1. AlGaAs2(110)/VIr3 interface: ML-r²SCAN interface energy 1.06 J/m²
2. γ′-Cu3Al(001)/tetragonal Ba2ZrO4(001) contact: ML-r2SCAN+rVV10 with HSE06 band edges (remark: this method failed a lab check) electron barrier 1.01 eV
3. In1 Pa1 S6 Sr2 in P21/c: ML-PBEsol electronic permittivity 7.04
4. Co21 Cr2 Ge6 Si6 in P63mc: ML-r²SCAN bulk modulus 198 GPa
5. glassy Se0.68In0.29Sb0.03: ML-r2SCAN+rVV10 (remark: a learned potential made the glass) density 5.30 g/cm³
6. hexagonal InGaO3(11-20) on a tetragonal AgIn5Se8(001) substrate: ML-r2SCAN+rVV10 (remark: this method failed a lab check) work of separation 0.62 J/m²
7. glassy Ti0.57Al0.24Nb0.19O1.98: ML-r2SCAN+rVV10 (remark: a learned potential made the glass) density 3.97 g/cm³
8. S2 Te1 in Pbca: ML-r2SCAN+rVV10 mean linear thermal expansion at 300 K 17.6 ppm/K